These calculated values have been blurred a little, so none is exact.

With the approximate HSE06 functional, the metastable acceptor level (0/-) below Ec for H at an interstitial site in zinc blende gallium(III) arsenide (F-43m, #216) works out to about 0.90 eV.
According to approximate HSE06, the metastable transition level (3-/4-) below Ec for Zr on Si's site next to a vacancy of Si in alpha-quartz SiO2 (P3221) (remark: Zr_Si–v_Si(-4) can rearrange into a lower defect; Zr_Si–v_Si(-4) has rearranged away from the named sites; Zr_Si–v_Si(-4) may not be converged; Zr_Si–v_Si can rearrange into a lower defect) equals about 1.80 eV.
If you need the metastable donor level (+/0) below Ec for the H–As complex (H_i–As_Si) in alpha-quartz silicon dioxide, approximate HSE06 gives about 5.84 eV.
Property: metastable acceptor level (0/-) below Ec; system: N on O's site next to Sr on La's site in hexagonal La2O3 (P-3m1) (remark: the host may rearrange around N_O–Sr_La(0)); approximate HSE06 value: about 3.51 eV.
In this work, the metastable acceptor level (0/-) below Ec for the O–As complex (O_i–As_Si) in 4H-silicon carbide at the approximate HSE06 level is 1.9 eV.
The approximate HSE06 result for the metastable double donor level (2+/+) below Ec of the H–N complex (H_i–N_O) in A-type lanthanum(III) oxide (remark: the host may rearrange around N_O–H_i(+2)) is 3.55 eV.
Note that the approximate HSE06 metastable double donor level (2+/+) below Ec for the N–Al complex (N_O–Al_Ga) in beta-gallia (C2/m, #12) is about 3.86 eV.
The approximate HSE06 result for the metastable triple acceptor level (2-/3-) below Ec of the Ge–F complex (Ge_La–F_O) in hexagonal lanthanum(III) oxide (remark: the host may rearrange around F_O–Ge_La(-2)) is 0.69 eV.
According to approximate HSE06, the metastable transition level (3-/4-) below Ec for Al on Hf's site next to W on Hf's site in HfZrO4 (Pc, an ordered alloy) (remark: some electrons of Al_Hf–W_Hf(-4) may be the host's own; Al_Hf–W_Hf(-4) may not be converged) equals about 0.35 eV.
The approximate HSE06 result for the metastable acceptor level (0/-) below Ec of the vacancy–In complex (V_As–In_Ga) in zinc blende gallium(III) arsenide is about 0.35 eV.
Evaluating the metastable donor level (+/0) below Ec for Mg on Si's site next to Sn on Si's site in alpha-quartz SiO2 (P3221) (remark: the host may rearrange around Mg_Si–Sn_Si(0)) with approximate HSE06 gives 7.62 eV.
Approximate HSE06 puts the metastable double acceptor level (-/2-) below Ec for the Sn–Sn complex (Sn_C–Sn_C) in carbon (Fd-3m, #227) (remark: Sn_C–Sn_C(-2) may not be converged) at about 0.73 eV.
The approximate HSE06 metastable double acceptor level (-/2-) below Ec for the vacancy–B complex (V_N–B_Si) in beta-silicon nitride (remark: B_Si–v_N(-2) has rearranged away from the named sites) is about 1.0 eV.
Here the metastable donor level (+/0) below Ec for the H–Y complex (H_i–Y_Ca) in calcium fluoride (Fm-3m, #225) is given by approximate HSE06 as about 4.45 eV.
For Li on Ga's site next to N on O's site in beta-Ga2O3 (C2/m), approximate HSE06 gives the metastable double acceptor level (-/2-) below Ec as about 1.49 eV.
For the metastable donor level (+/0) below Ec of Ge on Al's site next to La on Al's site in α-Al2O3 (R-3c), approximate HSE06 yields 1.85 eV.
The entry for the Na–Hf complex (Na_i–Hf_Si) in alpha-quartz silicon dioxide (P3221, #154) (remark: the host may rearrange around Hf_Si–Na_i(-1)) records the approximate HSE06 metastable acceptor level (0/-) below Ec as about 1.75 eV.
The metastable transition level (7+/6+) below Ec that approximate HSE06 assigns to the F–C complex (F_O–C_O) in monoclinic zirconium oxide (P21/c, #14) (remark: C_O–F_O(+7) may not be converged) is 2.4 eV.
